Approximate values: calculated results with some random noise added.

We consider monoclinic AlGa₃N₄(010) [wurtzite (11-20)] on top of rhombohedral CdCN₂(011̄2), for which the approximate r²SCAN+rVV10 with HSE06 band edges barrier height for holes going from AlGa₃N₄ to CdCN₂ is 0.85 eV.
We consider Ni diffusing interstitially in corundum Al₂O₃ (charge state +2, unpaired electrons: 2) (remark: By the program's test, r2SCAN's top is a crossing of two electronic states, and not a smooth saddle), for which the approximate r²SCAN E_mig for 3D diffusion is about 3.38 eV.
The segregation energy relative to bulk silicon for the Ge/Si(110) heterojunction with H incorporated interstitially at the interface (impurity sheet density 1.59×10¹⁴ cm⁻²), according to approximate HSE, is 0.06 eV.
The barrier height for holes going from KTa₀.₂₅Sb₀.₇₅O₃ to PbTi₀.₂₅Ge₀.₇₅O₃ obtained with approximate dielectric-dependent hybrid + SOC for the KTa₀.₂₅Sb₀.₇₅O₃/PbTi₀.₂₅Ge₀.₇₅O₃ interface grown on LSAT(001) is about -1.74 eV.
Approximate r²SCAN+rVV10 with HSE06 band edges barrier height for electrons going from SnS₂ to BN for 1L-BN/1L-SnS₂: 3.88 eV.
Approximate r²SCAN activation energy of diffusion for diffusion of Ir-site Mg via Ir vacancies in fcc Ir: about 4.73 eV.
Going by approximate r²SCAN with HSE06 band edges, the φ_Bp for Hf2Pd on SiGe(110) (remark: this method failed its lab check) should be about 0.33 eV.
According to approximate r²SCAN with HSE06 band edges, the φ_Bn for WSi2 on GaN(0001) (remark: this method failed its lab check) equals 1.58 eV.
The approximate HSE06 + SOC result for the E_seg relative to the bulk of P at film void site 3 (neighbors Pt ×5, Si ×3) in a-Pt₀.₅₀Si₀.₅₀/Si contact stack sample #3 (remark: the film changed) is about -0.52 eV.
